All values below are estimates from a machine-learned model of what the named method would give, not calculations or measurements. Some random noise has been added.

Modelling a layer of La(001) on a substrate of Nb2C(01-11) (anti-CdI2 structure) with 5.6e14 Cl atoms per square centimetre sandwiched between them (remark: not checked against measurements) with ML-estimated r2SCAN, one finds that the separation energy per unit area (after relaxation, impurity kept on the side that minimizes the energy) is 1.2 J/m².
Next is Cu(111)/tugarinovite-type MoO2(010) with F at 3.7 atoms per nm² between film and substrate (remark: not checked against measurements), where ML-estimated r2SCAN puts the work of separation at about 0.73 J/m².
If ML-estimated r2SCAN+rVV10 is used for Al(111)/CrB-type TaB(111) with an amount of H equivalent to 0.38 ML between film and substrate (remark: this method has passed no lab check, and failed one on pairs that react), the resulting relaxed work of separation (cost per unit area of detaching the film, with the impurity on the more favourable face) is about 2.19 J/m2.
With the ML-estimated HSE06 functional, the pair binding strength (energy by which the neutral pair lies below its separate neutral constituents) for the 1NN complex of substitutional Zr on the Zn site with a single Hf interstitial in ZnS (F-43m) works out to about 1.17 eV.
ML-estimated HSE06 puts the neutral-pair binding energy (positive when the pair is more stable than its separate neutral parts) for one Bi atom in place of a host Zr atom and a single Si vacancy side by side in ZrSiO4 at about 4.0 eV.
The ML-estimated HSE06 value of the trap binding energy (last interstitial only, all species neutral, positive if trapped) for a vacancy whose nearest neighbours include four Zn in germanium with one Zn atom in an interstitial position attached is about 2.8 eV.
The association energy (energy released on pairing, with all species neutral) that ML-estimated HSE06 assigns to a single Zr adatom directly beside an added Ru atom on top of the layer in monolayer MoS2 is about 2.1 eV.
